Surrogate-model predictions

With surrogate HSE06, we obtain for one Mg atom in place of a host Hf atom paired with the Li_Hf substitutional defect at nearest-neighbour distance in monoclinic HfO2 a pair binding energy at total charge -1 of 1.2 eV.